# Estimates from a network trained on simulations for real and hypothetical materials

| Crystal | Symmetry | System | Method | Remark | Result |
|---|---|---|---|---|---|
| amorphous Al-doped Y2O3 (11 cation % Al) | - | - | ML-r2SCAN with HSE06's shift | a learned potential made the glass; this method failed a lab check | estimated Tauc gap 5.3 eV |
| CuIn4Ba2Sb3 | #115 | pair of Cu_In and In_Cu antisite defects, charge: 0 | ML-DFT (r2SCAN) | - | energy to exchange two nearby atoms 0.2 eV |
| FeNi2RbO6 | #1 | - | ML-r2SCAN+U | - | formation energy -1.2 eV/atom |
| Al6O | #156 | - | ML-r2SCAN+U | - | mean linear thermal expansion at 300 K 14 ppm/K |
| monoclinic Nb2O5(111) on top of InN(0001) (P6_3/mmc) | - | - | ML-r2SCAN+rVV10 with HSE06 band edges | - | valence offset (film less substrate) -2.0 eV |
| amorphous hafnium titanium tantalum oxide (Hf0.5Ti0.43Ta0.07O2.035) | - | - | ML-r2SCAN+rVV10 | a learned potential made the glass | Young's modulus 134 GPa |
| Nb2Se3/Si(100) | - | - | ML-DFT (r2SCAN) | - | interface energy 1.1 J/m² |
| amorphous Ag17La25Se33Te25 | - | - | ML-r2SCAN+rVV10 | a learned potential made the glass | Young's modulus 38 GPa |
| RhTiP | #62 | V_Ti (q = 0) center, titanium-rich environment | ML-DFT (r2SCAN) | - | formation energy 3.0 eV |
| Al7Zn5 | #25 | - | ML-DFT (r2SCAN) | - | formation energy 0.0 eV/atom |
| AlSi3Ag4Te8 | #143 | - | ML-r2SCAN+rVV10 | - | formation energy -0.1 eV/atom |
| M'-GdTaO4(001) covered by orthorhombic PdSi(011) | - | - | ML-r2SCAN+rVV10 | this method failed a lab check | work of separation 1.1 J/m² |
| Ti3Cu4/c-BN(001) | - | - | ML-r2SCAN with HSE06 band edges | this method failed a lab check | electron barrier 3.1 eV |
| In0.25Al0.5Ga0.25Sb/AlPSb (Sb fraction 0.5625) interface, (001) orientation, at the in-plane lattice constant of GaSb | - | - | ML-HSE06 + SOC | this method failed a lab check | electron barrier from the first layer into the second -0.5 eV |
| Mo4ScC4(01-13) | #164 | - | ML-DFT (r2SCAN) | - | work function 4.0 eV |
| Fe2AlScSiB | #2 | - | ML-DFT (r2SCAN) | - | bulk modulus 134 GPa |
| Au4Rh4Sr3 | #71 | - | ML-DFT (r2SCAN) | - | shear modulus 34 GPa |
| CaHfO3/Ba0.5Sr0.5Hf0.5Ge0.5O3 on Ba0.5Ca0.5Sn0.75Ti0.25O3(001) | - | - | an ML model of a dielectric-dependent hybrid + SOC | this method failed a lab check | electron barrier from the first layer into the second 0.0 eV |
| SrMnTi2O6(10-11) | #148 | from the bulk band edges | ML-hybrid DFT (HSE06) | - | ionization energy 5.6 eV |
| Hf2La2O7 | #4 | - | ML-DFT (r2SCAN) | - | static dielectric constant 30 |
| VZnAsS3O3 | C2/c | - | ML-DFT (r2SCAN) | - | formation energy -1.2 eV/atom |
| Hf3Ca in contact with SiO2 | - | - | ML-DFT (r2SCAN) | a learned potential made the glass; this method failed a lab check | effective work function 3.0 eV |
| La5ScRu4 | P4/mmm | Sc migration by the vacancy mechanism, path: the easiest | ML-r2SCAN on a learned potential's paths | - | migration barrier 1.2 eV |
| CrCaO3(111) | #127 | - | ML-r2SCAN+U | - | surface energy 1.1 J/m2 |